Estimated by a model fitted to DFT

We ran estimated r²SCAN+rVV10 on a tetragonal TiAl(110)/face-centered cubic Pt(110) stack and found that its work of separation is 5.49 J/m².